Values estimated by a neural network for materials that may not exist (not first-principles results):

formula, symmetry, functional, result
B₂Ir₉La₃N₃, No. 143, ML-r2SCAN, saturation magnetization 0.02 T
CsLi₂NaO₅Tb₂, No. 63, ML-HSE06, volumetric mass density 6.0 g cm⁻³